A fitted model's guesses for materials that may not exist (not simulated directly)

We ran ML-r²SCAN+rVV10 on a Nb(110) coating on Y$_{2}$SiO$_{5}$($\bar{1}$11) (remark: this method failed a lab check) and found that its work of interfacial separation per unit area is 1.51 J/m2.

We ran ML-r²SCAN+rVV10 on a Bi(0001) coating on Pt$_{2}$Si(100) (remark: this method failed a lab check) and found that its work of interfacial separation per unit area is 1.27 J/m2.

We ran ML-r²SCAN+rVV10 on Pd(001) on Ta-ended TaB2(0001) (aluminium diboride structure) (remark: this method failed a lab check) and found that its work of interfacial separation per unit area is 5.69 J/m2.

We ran ML-r²SCAN+rVV10 on K(110) on Ti2N(101) (anti-rutile structure) (remark: this method failed a lab check) and found that its work of interfacial separation per unit area is 0.83 J/m2.

We ran ML-r²SCAN+rVV10 on CoAl(110) on TiAl-ended Ti3AlN(001) (antiperovskite structure) (remark: this method failed a lab check) and found that its work of interfacial separation per unit area is 3.50 J/m2.

We ran ML-r²SCAN+rVV10 on a NiAl(110) coating on Nb-terminated NbB$_{2}$(0001) (remark: this method failed a lab check) and found that its work of interfacial separation per unit area is 4.38 J/m2.

We ran ML-r²SCAN+rVV10 on an Y(0001) coating on YF$_{3}$(010) (remark: this method failed a lab check) and found that its work of interfacial separation per unit area is 0.90 J/m2.

We ran ML-r²SCAN+rVV10 on a Ce(111) coating on baddeleyite-type HfO$_{2}$($\bar{1}$11) (remark: this method failed a lab check) and found that its work of interfacial separation per unit area is 1.80 J/m2.

We ran ML-r²SCAN+rVV10 on a Cu(001) coating on ReO$_{3}$(110) (remark: this method failed a lab check) and found that its work of interfacial separation per unit area is 1.10 J/m2.

We ran ML-r²SCAN+rVV10 on a Fe(110) coating on SnO2-terminated BaSnO$_{3}$(001) (remark: this method failed a lab check) and found that its work of interfacial separation per unit area is 2.33 J/m2.

When an Ir(001) coating on TaN-terminated Ta$_{2}$N($\bar{1}$2$\bar{1}$1) is calculated with ML-r²SCAN+rVV10 (remark: this method failed a lab check), the work of interfacial separation per unit area is 5.68 J/m2.

We ran ML-r²SCAN+rVV10 on a Mo(110) coating on Sn-terminated Zr$_{2}$SnC(0001) (remark: this method failed a lab check) and found that its work of interfacial separation per unit area is 3.55 J/m2.

When a CoAl(110) coating on SrMoO$_{4}$(112) is calculated with ML-r²SCAN+rVV10 (remark: this method failed a lab check), the work of interfacial separation per unit area is 0.84 J/m2.

When an Ag(111) coating on KTaO$_{3}$(110) is calculated with ML-r²SCAN+rVV10 (remark: this method failed a lab check), the work of interfacial separation per unit area is 0.58 J/m2.

When Pt(001) on TiAl-ended Ti3AlC(001) (antiperovskite structure) is calculated with ML-r²SCAN+rVV10 (remark: this method failed a lab check), the work of interfacial separation per unit area is 5.29 J/m2.

When a Sb(0001) coating on B-terminated TiB$_{2}$(0001) is calculated with ML-r²SCAN+rVV10 (remark: this method failed a lab check), the work of interfacial separation per unit area is 1.43 J/m2.

We ran ML-r²SCAN+rVV10 on a W(110) coating on AlF$_{3}$(10$\bar{1}$0) (remark: this method failed a lab check) and found that its work of interfacial separation per unit area is 0.62 J/m2.

We ran ML-r²SCAN+rVV10 on a Mo(110) coating on WC-terminated W$_{2}$C(110) (remark: this method failed a lab check) and found that its work of interfacial separation per unit area is 5.04 J/m2.

When Cu3Au(111) on ZrC(001) (rock salt structure) is calculated with ML-r²SCAN+rVV10 (remark: this method failed a lab check), the work of interfacial separation per unit area is 2.30 J/m2.

When an Y(0001) coating on MgTiO$_{3}$(10$\bar{1}$4) is calculated with ML-r²SCAN+rVV10 (remark: this method failed a lab check), the work of interfacial separation per unit area is 2.21 J/m2.

We ran ML-r²SCAN+rVV10 on Pt3Sn(111) on TeO2(100) (paratellurite structure) (remark: this method failed a lab check) and found that its work of interfacial separation per unit area is 0.66 J/m2.

We ran ML-r²SCAN+rVV10 on a CuZn(110) coating on graphite-type C(0001) (remark: this method failed a lab check) and found that its work of interfacial separation per unit area is 0.38 J/m2.

When Pt(111) on Ta2C(0001) (anti-CdI2 structure) is calculated with ML-r²SCAN+rVV10 (remark: this method failed a lab check), the work of interfacial separation per unit area is 6.13 J/m2.

When a Cr(110) coating on S-terminated Ti$_{2}$SC(0001) is calculated with ML-r²SCAN+rVV10 (remark: this method failed a lab check), the work of interfacial separation per unit area is 3.01 J/m2.